1. Li<sub>2</sub>NiCr<sub>2</sub>O<sub>5</sub> (space group P3m1): ML-r2SCAN+U maximum atomic magnetic moment μ<sub>max</sub> 2.33 Bohr magnetons
2. beta-zirconium nitride bromide, Se-for-N substitution (Se<sub>N</sub>): ML-r2SCAN+rVV10 with HSE06 band edges (remark: further charges may be stable) (+1/0) charge transition level below the CBM 0.09 eV
3. C14H12F2NiO6 (space group P21/c): ML-r2SCAN+rVV10 shifted to the HSE06 gap Abbe's number 27.2
4. Sc3InTe2 (space group Immm): ML-r2SCAN+rVV10 elastic stiffness constant C<sub>11</sub> 124 GPa